# Estimates from a network trained on simulations for materials that may not exist (not first-principles results)

Calculations on the Fd3̄m ZnAl₂S₄(110)/Fd3̄m Ge(110) interface, coincidence cell 2 with ML-r²SCAN+rVV10 with HSE06 band edges yield a valence offset (film less substrate) of -2.40 eV.